# Learned estimates of DFT results for real and hypothetical materials

According to ML-DFT-r2SCAN, Ba$_5$Sr$_5$As$_2$Se$_7$ in P2$_1$/m, #11 has a bulk modulus of 39.2 GPa.